# Values estimated by a neural network for materials that may not exist (not calculations)

formula, theory, remark, result
P-4m2 InGaSb2(100) [zincblende (110)] on I4/mmm Ca4Sb2O(001), ML-r²SCAN+rVV10 with HSE06 band edges, -, valence band offset ΔEv (positive if lower in Ca4Sb2O) 0.37 eV
magnesium dititanate (001)/RbTmO2(10-14) heterojunction, ML-r²SCAN+rVV10 with HSE06 band edges, 4f levels left out, valence band offset ΔEv (positive if lower in RbTmO2) -0.61 eV
potassium telluride (110)/antimony trisulfide (100) heterojunction, ML-r²SCAN+rVV10 with HSE06 band edges, -, valence band offset ΔEv (positive if lower in Sb2S3) 0.24 eV
ruthenium diantimonide (010)/hafnium disulfide (0001) heterojunction, ML-r²SCAN+rVV10 with HSE06 band edges, -, valence band offset ΔEv (positive if lower in HfS2) 1.00 eV
cuprous ferrite (01-12)/Ba5Sb4(001) heterojunction, ML-r²SCAN+rVV10 with HSE06 band edges, -, valence band offset ΔEv (positive if lower in Ba5Sb4) -1.38 eV
P42/m PdS(101) on F-43m AlP(110), ML-r²SCAN+rVV10 with HSE06 band edges, -, valence band offset ΔEv (positive if lower in AlP) 0.29 eV
silver aluminum selenide (103)/Ba2PCl(0001) heterojunction, ML-r²SCAN+rVV10 with HSE06 band edges, -, valence band offset ΔEv (positive if lower in Ba2PCl) -1.39 eV
"Fm-3m PbSe(110) on Fm-3m PbSe(110), fit 2", ML-r²SCAN+rVV10 with HSE06 band edges, -, valence band offset ΔEv (positive if lower in the substrate) 0.00 eV